Predictions of a model fitted to DFT for possibly hypothetical materials (not calculations).

[ML-r2SCAN] Sn0.59Al0.3Zr0.06Zn0.05O1.8 glass (remark: a learned potential made the glass): static dielectric constant = 13.5